Estimated by a model fitted to DFT

HfO2 [Pca21], Na interstitial beside a Ti atom occupying a Hf site | ML-predicted HSE06 | energy lowering upon pairing, Ti_Hf(0) + Na_i(+1) → Ti_Hf–Na_i(+1) 0.35 eV